Properties predicted by machine learning (not first-principles results):

Mg5TeSe3S (No. 166), (01-12) surface by ML-r2SCAN+rVV10 => specific surface energy 0.59 J/m^2
Al-Hf-Ba-O-N glass (cation ratio Al:Hf:Ba = 84:13:3, N/(N+O) = 0.46) by ML-r2SCAN+rVV10 (remark: a learned potential made the glass) => Young's modulus of elasticity 176 GPa
CoGa6Ho10 (No. 162), Ga–Ho antisite pair, charge: 0 by ML-DFT (r2SCAN) => formation energy of a close antisite pair 2.32 eV
Al2MgO4 (No. 227), N on the O site by ML-hybrid DFT (HSE06) (remark: further charges may be stable) => trap level Et − Ev (0/−) 2.77 eV
Os7H8ClInI3O2 (No. 2) by ML-hybrid DFT (HSE06) => estimated band gap 1.30 eV
NaHf2As3O12 (No. 167), N on the O site, under the most favorable growth conditions for the defect by ML-r2SCAN with HSE06 band edges (remark: further charges may be stable) => defect formation enthalpy with the Fermi energy at midgap 3.51 eV
trigonal CuScS2 (11-20) with a hexagonal WC (10-10) overlayer by ML-r2SCAN+rVV10 with HSE06 band edges (remark: this method failed a lab check) => Schottky barrier to the conduction band 0.87 eV
Ba3P2F4 (C2221) by ML-hybrid DFT (HSE06) => estimated band gap 1.21 eV
a-Al2O3 with a TaV metal gate by ML-DFT (r2SCAN) (remark: a learned potential made the glass; this method failed a lab check) => effective work function 3.83 eV
ZrMg3Si2O9 (No. 14), As on the Si site by ML-r2SCAN with HSE06 band edges (remark: further charges may be stable) => trap level Et − Ev (+/0) 3.93 eV
La5Ca7Sr7Ba5 (No. 123) by ML-DFT (r2SCAN) => heat of formation 0.04 eV per atom
LuLaTe3 (No. 63), evaluated at temperature T = 300 K by ML-r2SCAN+rVV10 => lattice thermal conductivity without isotope scattering 1.49 W m-1 K-1
amorphous Si57Ni29Y14 oxide by ML-DFT (r2SCAN) (remark: a learned potential made the glass) => ε(0) 7.32
SiAlZnBOx glass (Si:Al:Zn:B = 46:24:16:14) by ML-r2SCAN+rVV10 (remark: a learned potential made the glass) => density (d) 2.72 g/cm^3
RhSn/3C-SiC (110) by ML-r2SCAN with HSE06 band edges (remark: this method failed a lab check) => Schottky barrier to the conduction band 0.74 eV
Fm-3m Al(110) on P-4m2 InGaSb2(100) [zincblende (110)] by ML-r2SCAN+rVV10 with HSE06 band edges (remark: this method failed a lab check) => Schottky barrier to the conduction band 0.03 eV
Y6N2H4As5 (No. 12) by ML-DFT (r2SCAN) => bulk modulus K 61 GPa
TiGe2O6 (No. 15), vanadium on the Ti site, under the most favorable growth conditions for the defect by ML-r2SCAN with HSE06 band edges (remark: further charges may be stable) => defect formation enthalpy with the Fermi energy at midgap 0.27 eV
BaYO3 (No. 62), O vacancy (V(O)) diffusion, path: the easiest by ML-r2SCAN+U on a learned potential's paths => activation energy for migration 0.79 eV
ThI2F2 (No. 13) by ML-r2SCAN+U+rVV10 => estimated band gap 2.83 eV
Ra4InNbO8 (Cmmm) by ML-DFT (r2SCAN) => εs 27.3
amorphous Ta38Ti29La23Si10 oxide by ML-DFT (r2SCAN) (remark: a learned potential made the glass) => ε(0) 20.4
Zn4MgGe8Te2Se11 (No. 82) by ML-hybrid DFT (HSE06) => estimated band gap 1.49 eV
Immm LiC(011) on Pm-3m BaSnO3(100) by ML-r2SCAN+rVV10 (remark: this method failed a lab check) => work of separation (WoS) 1.52 J/m^2